Machine-learning estimates, not calculations

| Compound | Space group | System | Theory | Remark | (3+/4+) thermodynamic transition level above the valence band edge [eV] |
|---|---|---|---|---|---|
| monoclinic hafnia | P21/c | Sn_Hf–N_O | ML-predicted hybrid DFT (HSE06) | shallow levels aren't counted | 1.08 |